ML-r2SCAN and r2SCAN+rVV10 gives P2BiSe2 (C2/m) an electronic permittivity of 14.
ML-r²SCAN gives Ca₂WMoO₈ (P2₁) a shear modulus of 35 GPa.
ML-HSE06 gives ordered CdTe₀.₅S₀.₅ (P3m1) an electronic permittivity of 6.2.
ML-r2SCAN+rVV10 gives amorphous HfO₂-SiO₂-SrO (molar ratio 72:24:4) (remark: a learned potential made the glass) a Young's modulus of 119 GPa.